According to ML-r²SCAN, Sb$_{2}$O$_{3}$(SeO$_{4}$)$_{2}$ (No. 15) has a vibrational Helmholtz energy A$_{vib}$ at 1000 K of -199 meV per atom.
According to ML-r²SCAN, Cu$_{3}$PtAu$_{3}$F$_{17}$ (No. 54) has a Young's modulus of 39.5 GPa.
At the ML-r²SCAN level, Ge2CuMnS5 (Cmc21) shows an estimated E$_{g}$ (with SOC) of 0.01 eV.
According to ML-r²SCAN, Sc$_{2}$Ir$_{5}$AlB$_{2}$ (No. 127) has a C$_{44}$ of 136.1 GPa.
At the ML-r2SCAN with HSE06's shift level, glassy Ge$_{19.7}$Ga$_{7.7}$Sn$_{4.2}$Al$_{3.5}$O$_{64.8}$ (remark: a learned potential made the glass; this method failed a lab check) shows a n (λ = 633 nm) of 1.780.
At the ML-HSE06 level, C$_{15}$H$_{14}$BrCl$_{3}$O$_{4}$ (No. 4) shows an estimated minimum direct band gap with spin-orbit coupling of 4.44 eV.
According to ML-r²SCAN, Ba$_{8}$Sr$_{2}$Y$_{2}$Mg$_{3}$In$_{2}$Pt$_{4}$ (No. 119) has a lowest plasmon excitation energy of 8.6 eV.
According to ML-r²SCAN, BaSiWO6 (P-31c) has a mass density of 5.87 g/cm3.
At the ML-r2SCAN with HSE06 band edges level, interstitial O in Y4GeO8 (C2/m) (in the growth that favours it most) (remark: further charges may be stable) shows a formation energy at the VBM for charge state +2 of 0.85 eV.
According to ML-r²SCAN, Pd$_{3}$Pt$_{2}$B$_{3}$ (No. 71) has an E$_{coh}$ per atom of 5.48 eV atom⁻¹.
According to ML-r²SCAN, RhPt$_{2}$Cu (No. 123) has a reflectivity (633 nm) of 74.6 %.
According to ML-r2SCAN+rVV10, Y$_{5}$TeSb$_{4}$ (No. 71) has a reflectivity (633 nm) of 36.9 %.